ML estimates for known or invented materials:

With an ML model of the study of adsorption in HSE06+D4 (starting from r²SCAN's structures), we obtain for the (112) surface of Pd8PSb7 in P-4m2 an adsorption energy E_ads of CO calculated using HSE06 with the D4 dispersion correction of -0.90 eV.
Calculations on chalcopyrite MgGeP2(001) on orthorhombic Zn2SnO4(001) [spinel (100)] with ML-r²SCAN+rVV10 with HSE06 band edges yield a valence band discontinuity ΔEv (positive if higher in MgGeP2) of 2.09 eV.
Calculations on a crystalline Nb3ZrN4/a-SiO2 gate stack with ML-r²SCAN (remark: a learned potential made the glass) yield a work per unit area to separate the interface without relaxation of 0.69 J/m2.
With ML-r²SCAN with HSE06 band edges, we obtain for interstitial H in Ag3AuSe2 in I4132 (remark: further charges may be stable) an E(+/0) - E_VBM of 0.88 eV.
Calculations on Ba12ZnNiGe10N5 in P3m1 with ML-r²SCAN+rVV10 yield a Drude plasma frequency of 1.42 eV.
With ML-r²SCAN+rVV10, we obtain for a stack of two NiC4N2H8O4 monolayers (remark: this method failed a lab check) a work of separation of 0.549 J/m2.
Calculations on the interface of GaAs0.625P0.375 with Al0.875Ga0.125As0.5625P0.4375, coherently strained to (001)-oriented GaP with ML-HSE06 + spin-orbit coupling (remark: this method failed a lab check) yield a conduction band discontinuity ΔEc (positive if higher in Al0.875Ga0.125As0.5625P0.4375) of -0.50 eV.
Calculations on a-S-In-Ge (14 at.% In and 6 at.% Ge, balance S) with ML-r²SCAN with HSE06's shift (remark: a learned potential made the glass; this method failed a lab check) yield a predicted Tauc band gap of 2.05 eV.
With ML-r²SCAN+rVV10 with HSE06 band edges, we obtain for monolayer MoSi2N4 on WSi2(110) (remark: this method failed a lab check) an n-SBH of 0.38 eV.
With ML-r²SCAN+rVV10, we obtain for the (10-10) surface of LiGaGe2Pb5As2 in P31m a surface energy σ of 0.58 J/m2.
With ML-r²SCAN, we obtain for the (100) surface of La2Ge3 in Immm a surface energy σ of 0.81 J/m2.
Calculations on Si2H34C20N4O7 in P-1 with ML-r²SCAN+rVV10 yield an E_form of -0.39 eV per atom.
With ML-r²SCAN+rVV10 with HSE06 band edges, we obtain for cubic V3Sn(111)/rhombohedral MoS2(0001) (remark: this method failed a lab check) an n-SBH of 0.68 eV.
Calculations on the neutral Si vacancy in Ca3Si9B36Zn in R3m (Si-rich) with ML-r²SCAN yield a formation enthalpy of 3.85 eV.
Calculations on the (11-1) surface of Sr2NdBiO6 in P21/c with ML-r²SCAN+rVV10 yield a surface energy σ of 1.20 J/m2.
Calculations on Ru3Pt on amorphous Al2O3 with 2 O/nm² between them with ML-r²SCAN (remark: a learned potential made the glass) yield a work per unit area to separate the interface without relaxation of 1.58 J/m2.